Predictions of a model fitted to DFT for real and hypothetical materials (not simulated directly).

When triclinic ClHHfS in P1̄ is calculated with an ML model of an optimally tuned hybrid with spin-orbit coupling, the estimated E_gap is 3.46 eV.

We ran ML-hybrid DFT (HSE06) on Rb6MgI8 in P3m1 and found that its estimated E_gap is 4.27 eV.

We ran ML-hybrid DFT (HSE06) on hexagonal CuF₄K₂ in P6̄m2 and found that its estimated E_gap is 4.46 eV.

When NbRe5Te8 in P1 is calculated with ML-DD-RSH-CAM with spin-orbit coupling, the estimated E_gap is 0.67 eV.

When monoclinic InN₆Ta₃ in P2₁/m is calculated with ML-hybrid DFT (HSE06), the estimated E_gap is 1.59 eV.

When triclinic K₆PtS₂₀Sb₆Sc₂Ti₂ in P1̄ is calculated with ML-hybrid DFT (HSE06), the estimated E_gap is 1.85 eV.

When monoclinic CrMnO₆Y₂ in P2₁/c is calculated with ML-hybrid DFT (HSE06), the estimated E_gap is 2.61 eV.

We ran ML-hybrid DFT (HSE06) on triclinic Cl₄CuH₁₄N₄Se₂Si₈ in P1̄ and found that its estimated E_gap is 2.65 eV.